Machine-learning estimates, not calculations

formula	space group	case	theory	remark	result
4H-SiC	P63mc	Re_C substitutional defect paired with an extra H atom between lattice sites at nearest-neighbour distance	surrogate HSE06	shallow levels aren't counted	+1/0 thermodynamic level below the CBM 1.02 eV
monoclinic HfO2	P21/c	nearest-neighbor pair of a Si atom occupying a Hf site and substitutional Sc on the Hf sublattice	ML-HSE06	shallow levels aren't counted	-2/-3 level relative to the VBM 5.25 eV
ZrO2	P21/c	Re migration by the interstitial mechanism, monoclinic, charge +1	estimated r2SCAN	-	energy barrier for diffusion (excluding formation) 3.13 eV
Si2N2O	Cmc21	one As atom in place of a host Si atom adjacent to Ti occupying one Si site	ML-HSE06	-	binding energy for all-neutral constituents 0.86 eV
rutile SnO2	P42/mnm	Ta substituting for Sn next to W at a Sn site	estimated HSE06	shallow levels aren't counted	+2/+1 level, VBM-referenced 2.32 eV
cubic Y2O3	Ia-3	1NN complex of one Ta atom in place of a host Y atom with the Ta_Y substitutional defect	ML-estimated HSE06	-	binding energy (attraction positive) for Ta_Y(-1) + Ta_Y(0) → Ta_Y–Ta_Y(-1) 0.85 eV
rutile TiO2	-	Mo_Ti-N_O complex	ML-estimated HSE06	-	binding energy at E_F = mid-gap 0.41 eV
wurtzite AlN	-	Mn_Al-V_N pair	ML-HSE06	shallow levels aren't counted	transition level above valence band (+2/+1) 1.15 eV